Estimates for ideal, clean interfaces

- Pd3Sn(100) on Gd3BiO3(100): ML-predicted r2SCAN+rVV10 (remark: this method failed a lab check: work of separation) W_sep 2.4 J/m2